# Output of a DFT surrogate (not first-principles results)

ML-r2SCAN gives intermetallic Fe3ReOs (0001) [R-3m] a surface energy σ of 2.72 J m⁻².
ML-r2SCAN predicts that a (100)-oriented surface of LiCaN (lithium calcium nitride) [Pnma] has a surface energy σ of 0.93 J m⁻².
ML-PBEsol predicts that La4Zr3Si4Ru4O4 (100) [P-4m2] has a surface energy σ of 1.50 J m⁻².
ML-r2SCAN predicts that the (023) surface of GdCoSi2 [Cmcm] has a surface energy σ of 1.60 J m⁻².